Q: What does ML-r²SCAN+rVV10 give for YScTlTe2Se (space group No. 7) (at a temperature of 300 K)?
A: The Wigner coherence term as a percentage of total κL is 16.1.

Q: What does ML-r²SCAN+rVV10 give for CsSnP (space group No. 186) (at a temperature of 300 K)?
A: The Wigner coherence term as a percentage of total κL is 1.3.

Q: What does ML-r²SCAN+rVV10 give for CaErPS (space group R3m) (at 300 K)?
A: The Wigner coherence term as a percentage of total κL is 0.5.

Task: estimate the ML-r²SCAN result for Na2TiTeO6 (space group No. 14) (at a temperature of 300 K).
Answer: Wigner coherence term as a percentage of total κL 13.9

Task: estimate the ML-r²SCAN result for CsH2AsSe4 (space group No. 43) (at a temperature of 300 K).
Answer: Wigner coherence term as a percentage of total κL 32.2

Task: estimate the ML-r²SCAN result for CaMnNb2Cl14 (space group No. 156) (at a temperature of 300 K).
Answer: Wigner coherence term as a percentage of total κL 32.6

Task: estimate the ML-r²SCAN result for CdBeO2 (space group No. 14) (at a temperature of 300 K).
Answer: Wigner coherence term as a percentage of total κL 7.0

Task: estimate the ML-r²SCAN+U result for Fe10Ge3O16 (space group No. 166) (at a temperature of 300 K).
Answer: Wigner coherence term as a percentage of total κL 10.0

Task: estimate the ML-r²SCAN+rVV10 result for Hg4Br7F (space group No. 44) (at a temperature of 300 K).
Answer: Wigner coherence term as a percentage of total κL 37.3

Q: What does ML-r²SCAN give for RbDyO2 (space group No. 166) (at a temperature of 300 K)?
A: The Wigner coherence term as a percentage of total κL is 1.4.

Task: estimate the ML-r²SCAN+U result for SrZnBaF6 (space group P-31c) (at 300 K).
Answer: Wigner coherence term as a percentage of total κL 31.4

Q: What does ML-r²SCAN+rVV10 give for Fe6Ti4O15 (space group No. 2) (at a temperature of 300 K)?
A: The Wigner coherence term as a percentage of total κL is 13.8.

Q: What does ML-r²SCAN give for MgZrN2 (space group No. 166) (at a temperature of 300 K)?
A: The Wigner coherence term as a percentage of total κL is 1.8.

Q: What does ML-r²SCAN+U give for La2V3O8 (space group No. 12) (at a temperature of 300 K)?
A: The Wigner coherence term as a percentage of total κL is 6.5.

Task: estimate the ML-r²SCAN result for Mg3Sc2GeS4 (space group No. 12) (at a temperature of 300 K).
Answer: Wigner coherence term as a percentage of total κL 6.0

Q: What does ML-r²SCAN give for ordered Mg0.5Cd0.5S (space group No. 43) (at a temperature of 300 K)?
A: The Wigner coherence term as a percentage of total κL is 2.6.

Task: estimate the ML-r²SCAN result for Sc2WN6 (space group No. 150) (at a temperature of 300 K).
Answer: Wigner coherence term as a percentage of total κL 8.8

Task: estimate the ML-r²SCAN+U result for LiNi2SbTeO8 (space group No. 2) (at a temperature of 300 K).
Answer: Wigner coherence term as a percentage of total κL 6.1

Q: What does ML-r²SCAN+U give for Al3GaBi2O9 (space group No. 55) (at a temperature of 300 K)?
A: The Wigner coherence term as a percentage of total κL is 8.7.

Task: estimate the ML-r²SCAN+U result for Mn(SO3)2 (space group No. 14) (at a temperature of 300 K).
Answer: Wigner coherence term as a percentage of total κL 6.2

Task: estimate the ML-r²SCAN result for GdH11C14N2O11 (space group No. 65) (at a temperature of 300 K).
Answer: Wigner coherence term as a percentage of total κL 24.4

Q: What does ML-r²SCAN+U give for Mn4Ta2O9 (space group P-3c1) (at 300 K)?
A: The Wigner coherence term as a percentage of total κL is 12.4.

Q: What does ML-r²SCAN give for NaCe3SiS7 (space group No. 173) (at a temperature of 300 K)?
A: The Wigner coherence term as a percentage of total κL is 10.3.

Q: What does ML-r²SCAN+U give for MnSO4 (space group Pnma) (at 300 K)?
A: The Wigner coherence term as a percentage of total κL is 20.8.